## V on top of 4H-SiC(0001)
ML-r2SCAN with HSE06 band edges results
remark: this method failed a lab check
electron barrier: 1.02 eV

## YGe on top of GaN(0001)
ML-r2SCAN with HSE06 band edges results
remark: this method failed a lab check
electron barrier: 0.95 eV